Provenance: each value below was estimated by a machine-learned model emulating the named method, and none was calculated or measured. Some random noise has been added.

Density functional theory with ML-HSE06 puts the defect-defect binding energy for a single Cu interstitial paired with substitutional C on the Al site at nearest-neighbour distance in Al2O3 (C2/m) (remark: all defects neutral) at about 1.65 eV.
Question: For a single Cu interstitial as a nearest neighbour of the Zn-on-Ga substitution in zinc-blende GaSb, what is the pair binding energy (neutral charge states, negative if unbound) in ML-HSE06? Answer: 1.4 eV.
Next is one Ta atom in place of a host Sc atom and Bi occupying one O site side by side in bixbyite Sc2O3, where ML-HSE06 puts the defect-pair binding energy (all species neutral, positive for attraction) at 2.1 eV.
ML-HSE06 predicts the neutral binding energy (referenced to the two isolated neutral defects, positive if pairing is favoured) for a single Ru interstitial and the Ta-on-Hf substitution side by side in monoclinic HfO2 to be about 1.2 eV.
If ML-HSE06 is used for the Fe_i defect captured by a vacancy left by a missing Mo atom in MoS2 (P63/mmc), the resulting association energy (energy released on pairing, with all species neutral) is about 4.0 eV.
